A machine-learned model estimated all of the following values to approximate the stated functional; they are not calculations or measurements. Some random noise has been added.

The interfacial dopant segregation energy for one Na atom in an interstitial position located at the Si(001)/Er5Si3 boundary (remark: an idealized interface), according to ML-predicted r²SCAN, is about -1.8 eV.
For the E_b for neutral defects (> 0 is attractive) for antimony incorporated on the oxygen sublattice neighboring a scandium interstitial in theta-alumina, the ML-predicted HSE06 value is 4.21 eV.
When Ru on Si's site next to interstitial Zr in diamond cubic Si (Fd-3m) is treated with ML-predicted HSE06, the binding energy Eb (neutral defects, > 0 is attractive) is about 1.5 eV.
Applied to the Ag(111)/Si2N2O(010) (sinoite type) interface with Si at 2.3 atoms per nm² (remark: not checked against measurements), ML-predicted r²SCAN gives the impurity-modified work of separation as 1.06 J/m2.
If ML-predicted r²SCAN is used for Li3PO4(110) (lithiophosphate type) coated with Co(0001), with 5.2e14 atoms/cm² of C at the boundary (remark: not checked against measurements), the resulting interfacial work of separation is 0.3 J/m2.
This section concerns the vacancy-centred Si3CV cluster in diamond-cubic germanium (Fd-3m) (remark: all defects neutral), whose total binding energy in ML-predicted HSE06 is -0.01 eV.
Note that the ML-predicted HSE06 binding energy of the added interstitial for a vacancy with one Al on neighbouring lattice sites in Ge with the Au_i defect attached (remark: all defects neutral) is 4.99 eV.
For Ta(110)/CaF2(111) (fluorite type) with 0.62 ML of Si between film and substrate (remark: not checked against measurements), the ML-predicted r²SCAN relaxed adhesion energy (work per area to split the interface, minimized over which surface keeps the impurity) is about 0.41 J/m2.
What does ML-predicted HSE06 give for the Eb for neutral defects (positive if bound) of Br on As's site next to interstitial Ru in zinc-blende BAs? 1.7 eV.
